ML estimates (not calculations).

Calculations on a P-on-Si substitution in Ag2 Be1 Se4 Si1 (I-4) with ML-r²SCAN with HSE06 band edges (remark: further charges may be stable) yield a (1+/0) level relative to the valence band maximum of 1.55 eV.
With ML-DFT-HSE06, we obtain for the (010) surface of AuSbO4 (Cc) (from the bulk band edges) an E_vac − E_VBM of 8.94 eV.
Calculations on Au1 Ge1 Se3 (P43212) with ML-DFT-HSE06 yield an estimated energy band gap of 0.66 eV.
Calculations on Cd3 P3 Pr1 (P63/mmc) (temperature: 300) with ML-DFT-r2SCAN yield a mean κ_lat at room temperature with no phonon–isotope scattering (r2SCAN phonon BTE) of 2.33 W m⁻¹ K⁻¹.
With ML-DFT-r2SCAN, we obtain for N5 Tm1 (P21/m) (remark: without LO-TO splitting) an ω_max(Γ) of 2330 cm⁻¹.
Calculations on Al1 Mn5 (C2/m) with ML-DFT-r2SCAN yield an estimated energy band gap of 0.00 eV.
Calculations on amorphous SiO2/HfO2 with a mixed-oxide dipole layer (75% Sm, 25% La) with ML-DFT-r2SCAN (remark: a learned potential made the glass; this method failed a lab check; the HfO2 is largely crystalline) yield a change in threshold voltage of -0.537 V.
Calculations on F12 In1 Mo3 (P21/c) with ML-DFT-r2SCAN yield an E_form of -2.68 eV atom⁻¹.